At 300 K, NbCoSn0.4In0.6 has an ML-estimated room-temperature thermal conductivity of 0.058 W/(cm K).
# room-temperature ML-estimated thermal conductivity for AgNb₀.₈Sb₀.₂O₃
value = '1.9 W/(m K)'
The ML-estimated thermal conductivity of Ca₃Gd₄O₉, for what it's worth, is 4.36 W/m·K.
-- ML-estimated total thermal conductivity of La2Ti2Se7 (P21) is 0.54 W/(m K)